Estimates, from a fitted model

For each compound: ML-estimated formation enthalpy [eV atom⁻¹]; ML-estimated isotropic shear modulus [GPa]; ML-estimated bulk modulus B [GPa]
Cs₃HTe (Pm3̄m): -0.86 7.2 11.8
MgK₂As₂O₇: -2.08 26 48.9
ZnBi₂S₄ (zinc bismuth sulfide): -0.50 19 36.8
TaRuO₄ (tantalum ruthenium oxide): -2.19 100 254
NbIn2: -0.11 55 96
K₂PdRu₃Br₁₃ (potassium palladium ruthenium bromide): -0.79 6.0 13.1
CsEuO2: -2.72 33 70
MnHBr: -0.73 14 22.4
AlAg5S4: -0.42 15 54
Na₅SbO₅: -1.81 30 55
Ba₅Cu₆O₁₂ (barium copper oxide): -1.78 37 84
EuSF: -3.07 42 91
CaSiFeHO₄: -2.49 49 100
Ba₃TiRu₂S₉ (barium titanium ruthenium sulfide): -1.47 24 63
TiMnS3 (R-3): -1.29 35 56
GdMn3: -0.14 47 70